Estimated by a model fitted to DFT

We ran surrogate r2SCAN+rVV10 on Hf₃Ge₂(110)/Zr₂Se(110) and found that its work of interfacial separation is 3.21 J/m2. We ran surrogate r2SCAN+rVV10 on Ti₃Al(101̄0)/MgF₂(101) (remark: this method failed a lab check: work of separation) and found that its work of interfacial separation is 1.66 J/m2. When I4/mmm ZrH2(101) on C2/m Ni3Sn4(001) is calculated with surrogate r2SCAN+rVV10, the work of interfacial separation is 1.91 J/m2. We ran surrogate r2SCAN+rVV10 on P63/mmc Ti3Al(10-10) on Pm-3m YZn(100) and found that its work of interfacial separation is 3.17 J/m2.